Calculated results with some random noise added

approximate HSE06 run on HfZrO4 in Pc, La on Zr's site next to W on Hf's site, an ordered alloy finished: ε(0/-1) referenced to the valence band edge = 3.5 eV
approximate HSE06 run on α-quartz SiO2, 1NN complex of a single C atom replacing O with the C-on-O substitution (remark: the host may rearrange around C_O–C_O(+2)) finished: binding energy associated with C_O(0) + C_O(+2) → C_O–C_O(+2) = 5.09 eV